Values estimated by a neural network for materials that may not exist:

Ag4Zn3Ga [F222]
functional: ML-r²SCAN
universal anisotropy index A^U: 2.33

orthorhombic Rh2SiZr [Cmcm]
functional: ML-r²SCAN
universal anisotropy index A^U: 0.91

triclinic BaGeNa2SeTe3 [P1]
functional: ML-r2SCAN+rVV10
universal anisotropy index A^U: 1.16

Cs7Rb4P4O2 [Immm]
functional: ML-r²SCAN
universal anisotropy index A^U: 0.56

Sc5Al3C4 [P4/mbm]
functional: ML-r²SCAN
universal anisotropy index A^U: 0.099

orthorhombic C4H4CuI3O3 [Pnma]
functional: ML-r2SCAN+rVV10
universal anisotropy index A^U: 2.12

Sn2Sc2O7 [Fd-3m]
functional: ML-r²SCAN
universal anisotropy index A^U: 0.040

monoclinic MgPd4Sr [C2/m]
functional: ML-r²SCAN
universal anisotropy index A^U: 0.85